Estimated by a model fitted to DFT

| Compound | Case | Functional | Binding energy for Li_Hf(-3) + Nb_Hf(-1) → Li_Hf–Nb_Hf(-4) [eV] |
|---|---|---|---|
| monoclinic HfO2 | first-neighbour pair formed by Nb substituting for Hf and Li substituting for Hf | ML-HSE06 | -0.55 |